Estimated by a model fitted to DFT

Crystal, Space group, Case, Method, Result
gallium arsenide (GaAs), -, B–Be defect pair (B(Ga)–Be(Ga)), ML-HSE06 hybrid DFT, "E_bind (neutral pair from neutral constituents, isolated defects minus complex) -0.07 eV"
monoclinic hafnium oxide, P2_1/c, As–H defect pair (As(O)–H(i)), surrogate HSE06 hybrid DFT, "E_bind ((As(O)-H(i))^•• formed from As(O)^• + H(i)^•, isolated defects minus complex) 0.54 eV"
rutile germanium dioxide, -, Se–Fe defect pair (Se(O)–Fe(i)), ML-estimated HSE06 hybrid DFT, "E_bind (E_F at the CBM, isolated defects minus complex) 0.23 eV"
cubic zinc sulfide, -, Si–Si defect pair (Si(Zn)–Si(Zn)), estimated HSE06 hybrid DFT, "E_bind ((Si(Zn)-Si(Zn))^•••• formed from Si(Zn)^•• + Si(Zn)^••, isolated defects minus complex) -1.64 eV"
α-alumina, R-3c, Ga–Sn defect pair (Ga(Al)–Sn(Al)), ML-predicted HSE06 hybrid DFT, "E_bind ((Ga(Al)-Sn(Al))′′′ formed from Ga(Al)′′ + Sn(Al)′, isolated defects minus complex) -0.22 eV"
cadmium telluride (CdTe), -, F–Cu defect pair (F(Te)–Cu(i)), surrogate HSE06 hybrid DFT, "E_bind ((F(Te)-Cu(i))^× formed from F(Te)′ + Cu(i)^•, isolated defects minus complex) 0.79 eV"
alpha-quartz SiO2, P3221, Sb on Si's site next to interstitial K, ML-predicted HSE06 hybrid DFT, "E_bind (E_F at the VBM, isolated defects minus complex) -0.99 eV"
monoclinic ZrO2, P21/c, Na on Zr's site next to interstitial K, surrogate HSE06 hybrid DFT, "E_bind (Fermi level at the host's own trapped hole's level, isolated defects minus complex) -0.28 eV"